Machine-learning estimates, not calculations

| compound | theory | remark | work of separation (WoS) [J/m²] |
|---|---|---|---|
| Ti5Se4(100) with a Pd(111) overlayer | ML-estimated r²SCAN+rVV10 | - | 2.3 |
| Cu2ZnSnS4(100) with a LaSn3(100) overlayer | ML-estimated r²SCAN+rVV10 | this method failed a lab check: work of separation | 1.49 |